1. V2Nb2C3 (space group C2/m, monoclinic): ML-r²SCAN ratio of bulk modulus to shear modulus 1.69
2. Sc3Ca2Si (space group Imma, orthorhombic): ML-r²SCAN ratio of bulk modulus to shear modulus 1.54
3. HfCu2Se3 (space group P21/m, monoclinic): ML-r2SCAN+rVV10 ratio of bulk modulus to shear modulus 1.94
4. Ti2ScO5 (space group C2/c, monoclinic): ML-r²SCAN ratio of bulk modulus to shear modulus 2.24
5. MoSeO (space group P3m1, trigonal): ML-r2SCAN+rVV10 ratio of bulk modulus to shear modulus 1.72
6. V2O(AsO4) (space group I41/amd): ML-r2SCAN+U ratio of bulk modulus to shear modulus 2.11
7. Al3PdLa2 (space group P63/mmc, hexagonal): ML-r²SCAN ratio of bulk modulus to shear modulus 1.93
8. CaAl2MoO6 (space group C2/c): ML-r2SCAN+U ratio of bulk modulus to shear modulus 2.27
9. SnRhS3 (space group Pnma): ML-r²SCAN ratio of bulk modulus to shear modulus 1.78
10. ScAu4Bi (space group F-43m): ML-r²SCAN ratio of bulk modulus to shear modulus 4.68
11. AlNi4Zr2Si (space group P-3m1, trigonal): ML-r²SCAN ratio of bulk modulus to shear modulus 2.03
12. MgNiTeO6 (space group P42nm, tetragonal): ML-r2SCAN+U ratio of bulk modulus to shear modulus 1.90